Crystal & Functional & Interfacial energy [J m⁻²] \\
\hline
CuS$_{2}$–AlSb (110) interface & ML-r2SCAN & -0.6 \\
LaRh$_{2}$–SiGe (110) interface & ML-r2SCAN & -0.6 \\
TiSe–AlGaAs$_{2}$ (110) interface & ML-r2SCAN & 0.8 \\
Ti$_{2}$Ga$_{3}$–AlGaN$_{2}$ (0001) interface & ML-r2SCAN & 0.6 \\
La$_{2}$Sn$_{5}$–diamond (111) interface & ML-r2SCAN & 3.2 \\
CoSn$_{2}$–CdS (0001) interface & ML-r2SCAN & 0.3 \\
PtGe$_{2}$–GaAs (100) interface & ML-r2SCAN & 0.8 \\
TiAl–AlN (10$\bar{1}$0) interface & ML-r2SCAN & 1.9 \\
TaPd$_{3}$–ZnTe (110) interface & ML-r2SCAN & 0.8 \\
ScCu$_{2}$Ga–InAlAs$_{2}$ (001) interface & ML-r2SCAN & 0.0 \\
ErS–H-terminated diamond (100) interface & ML-r2SCAN & 0.9 \\
YRh$_{5}$–6H-SiC (0001) interface & ML-r2SCAN & -0.4 \\
Pt–CdS (0001) interface & ML-r2SCAN & 0.8 \\
MgEr–InP (110) interface & ML-r2SCAN & -2.1 \\
Lu–AlP (001) interface & ML-r2SCAN & -1.6 \\
LaNi$_{3}$–InP (100) interface & ML-r2SCAN & -1.5 \\
HfPd$_{3}$–InGaP$_{2}$ (001) interface & ML-r2SCAN & 1.0 \\
FeB$_{4}$–InP (100) interface & ML-r2SCAN & 1.7 \\
Ta$_{2}$C–Ge (111) interface & ML-r2SCAN & 1.3 \\
HfSi–CdTe (110) interface & ML-r2SCAN & 1.0 \\
BaSi$_{6}$–Si (100) interface, with Pt segregated at the interface & ML-r2SCAN & -0.2 \\
MoRh3 on 6H-SiC(000-1) & ML-r2SCAN & 0.4 \\
Zr$_{3}$Co–4H-SiC (000$\bar{1}$) interface & ML-r2SCAN & 0.6 \\
MoN–c-BN (001) interface & ML-r2SCAN & -0.9 \\